We used a machine-learned model to estimate what the named method would give for every value below; these are not calculations or measurements. Some random noise has been added.

For a Hf–Fe defect pair (Hf_Si–Fe_i) in zinc-blende SiGe (atomically ordered alloy), ML-estimated HSE gives the pair binding energy (isolated defects minus complex) for neutral pair from neutral constituents as about 0.6 eV.
For the complex formed when a single hafnium interstitial joins the vacancy-dopant cluster Ge3V in diamond cubic Si (Fd-3m), ML-estimated HSE gives the interstitial detachment energy (cost of moving the added interstitial far from the cluster, all species neutral) as about 3.2 eV.
Using ML-estimated HSE, we find that the binding energy of the complex for neutral pair from neutral constituents (positive = bound) for a pair made of a zinc vacancy and boron in an interstitial position in zinc-blende ZnS is about 6.1 eV.
The ML-estimated HSE functional places the binding energy (positive if they attract) (between neutral defects) for a Sc$_\text{i}$-O$_\text{N}$ pair in zinc-blende BN at 3.1 eV.
In the case of one carbon atom in place of a host Si atom at the V5Si3/SiGe(001) interface (remark: an idealized interface), the best-site segregation energy from ML-estimated r²SCAN is -1.84 eV.
Estimated binding energy E_b (neutral pair from neutral constituents, energy cost of separating the pair) for the Ba_Zn–Ta_i center in IGZO (InGaZnO4) (P2/m, ordered alloy structure) (ML-estimated HSE): about -0.1 eV.
For the binding energy (positive if they attract) (between neutral defects) of Se on Si's site next to Zr on Si's site in diamond cubic Si (Fd-3m), ML-estimated HSE yields 1.53 eV.
For a single sodium interstitial held at the vacancy-centred B3V cluster in diamond cubic Si (Fd-3m) (remark: all defects neutral), ML-estimated HSE gives the interstitial trapping energy as 3.84 eV.
ML-estimated r²SCAN predicts the segregation energy (dopant energy at the best interface site minus that inside the semiconductor) for aluminum on the Ge sublattice where Yb meets Ge(110) (remark: an idealized interface) to be -1.23 eV.
The ML-estimated HSE prediction for the pairing energy (neutral pair from neutral constituents, positive means attraction) of the Ti–Au complex (Ti_i–Au_i) in B3 aluminum arsenide is 1.54 eV.
What does ML-estimated HSE give for the vacancy-dopant cluster binding energy (amount by which the neutral cluster lies below all its isolated neutral parts) of the vacancy-dopant cluster ZnIn3V in diamond cubic elemental silicon? about 6.7 eV.
For TiAl(101) on YF3(010) (β-YF3 type) with nitrogen at 0.38 monolayer coverage trapped beneath the film (remark: this method failed a lab check: a work of adhesion's change between two substrates), the ML-estimated r²SCAN+rVV10 relaxed work of separation (impurity left on the energetically preferred surface) is 0.8 J m-2.
The short answer is that the ML-estimated r²SCAN bulk-to-interface transfer energy (dopant energy at the best interface site minus that in the semiconductor) for an interface between HfRh3 (relaxed from COD 1537856) and Si(111) containing an interstitial zirconium atom (remark: an idealized interface) is -3.1 eV.
Checked the ML-estimated r²SCAN+rVV10 relaxed work of separation (cost per unit area of detaching the film, with the impurity on the more favourable face) for an overlayer of In(101) on MoSi-terminated Mo3Si(001) (A15 type) with 5.1 atoms of chlorine per square nanometre at the buried interface (remark: this method has passed no lab check, and failed one on pairs that react) and got 1.05 J m-2.
We report the ML-estimated HSE binding energy (positive if they attract) (between neutral defects) for a substitutional Se impurity next to a substitutional Ga impurity (SeGe–GaGe) in Ge as 1.40 eV.
Within the ML-estimated HSE approximation, the binding energy (positive if they attract) (between neutral defects) for the tantalum–chromium complex (Ta_i–Cr_Si) in zincblende Si0.5Ge0.5 (ordered arrangement of the alloy atoms) takes the value 2.3 eV.
When Zr on Ga's site next to interstitial Al in CuAu-I ordered InGaAs2 (P-4m2, an ordered alloy) is treated with ML-estimated HSE, the binding energy for neutral pair from neutral constituents (isolated defects minus complex) is 1.3 eV.
For the relaxed work of separation of the Pd(111)-on-MgAl2O4(001) (spinel type) interface carrying chlorine at a coverage of 0.86 ML (remark: not checked against measurements), ML-estimated r²SCAN yields 0.0 J m-2.
